Approximate values: calculated results with some random noise added.

According to approximate HSE06 hybrid DFT, the (3−/4−) transition level above the valence band for silicon replacing hafnium adjacent to titanium replacing hafnium in monoclinic HfO2 (remark: some electrons of Si_Hf–Ti_Hf(-3) may be the host's own; Si_Hf–Ti_Hf(-4) may not be converged) equals 5.4 eV.
Based on approximate r2SCAN meta-GGA, the (2−/3−) triple acceptor level above the valence band for titanium replacing silicon adjacent to a missing nitrogen atom in beta-Si3N4 (P6_3/m) is estimated at 4.87 eV.
Approximate HSE06 hybrid DFT predicts the (2+/0) transition level above the valence band for N on O's site next to interstitial H in β-Ga2O3 (C2/m) to be about 1.38 eV.
In this work, the (0/−) acceptor level above the valence band for nitrogen replacing oxygen adjacent to tungsten replacing hafnium in monoclinic ordered Hf0.5Zr0.5O2 (Pc, ordered arrangement of the alloy atoms) (remark: a level of N_O–W_Hf may be missing) at the approximate PBE0 level is 4.4 eV.
In the case of bismuth at a substitutional site adjacent to a lattice vacancy in diamond cubic Si, the (0/−) acceptor level above the valence band from approximate r2SCAN meta-GGA is 0.7 eV.
For the (−/2−) double acceptor level above the valence band for yttrium replacing titanium adjacent to yttrium replacing titanium in anatase TiO2, the approximate HSE06 hybrid DFT value is 1.1 eV.
In the approximate HSE06 hybrid DFT description of fluorine replacing oxygen adjacent to a missing oxygen atom in monoclinic ordered Hf0.5Zr0.5O2 (Pc, ordered arrangement of the alloy atoms), the (+/0) donor level above the valence band is 5.07 eV.
Within the approximate HSE06 hybrid DFT approximation, the (2+/0) transition level above the valence band for aluminum replacing zirconium adjacent to scandium replacing hafnium in monoclinic ordered Hf0.5Zr0.5O2 (Pc, ordered arrangement of the alloy atoms) (remark: Al_Zr–Sc_Hf(+2) can rearrange into a lower defect; the host may rearrange around Al_Zr–Sc_Hf(+2); the host may rearrange around Al_Zr–Sc_Hf(0); Al_Zr–Sc_Hf can rearrange into a lower defect) takes the value about 0.4 eV.
The approximate r2SCAN meta-GGA functional places the (−/2−) double acceptor level above the valence band for carbon replacing nitrogen adjacent to manganese replacing gallium in hexagonal GaN at about 3.01 eV.
Property: (0/−) acceptor level above the valence band; system: fluorine replacing sulfur adjacent to a missing sulfur atom in 2H-MoS2; approximate r2SCAN meta-GGA value: about 0.65 eV.
Question: For gold at a substitutional site adjacent to nitrogen at a substitutional site in diamond cubic Si (remark: at or just beyond a band edge in HSE06), what is the (−/2−) double acceptor level above the valence band in approximate HSE06 hybrid DFT? Answer: about 1.32 eV.
The (2+/+) double donor level above the valence band for gallium replacing zirconium in monoclinic ZrO2 (remark: the host may rearrange around Ga_Zr(+1); the host may rearrange around Ga_Zr(+2)), according to approximate PBE0, is 0.69 eV.
The value we adopt for the approximate r2SCAN meta-GGA (−/2−) double acceptor level above the valence band of fluorine replacing oxygen adjacent to zirconium replacing aluminum in alpha-Al2O3 is about 5.71 eV.
We report the approximate PBE0 (−/2−) double acceptor level above the valence band for an oxygen antisite on the nitrogen site adjacent to an oxygen antisite on the nitrogen site in sinoite (Si2N2O) (remark: the host may rearrange around O_N–O_N(-1)) as 5.89 eV.
For the (3+/0) transition level above the valence band for carbon replacing aluminum adjacent to carbon replacing oxygen in sapphire (Al2O3) (remark: a level of C_Al–C_O may be missing), the approximate PBE0 value is about 3.1 eV.
Approximate r2SCAN meta-GGA (6+/4+) transition level above the valence band for nitrogen replacing oxygen adjacent to nitrogen replacing oxygen in baddeleyite (ZrO2) (remark: N_O–N_O(+6) may not be converged): -0.09 eV.
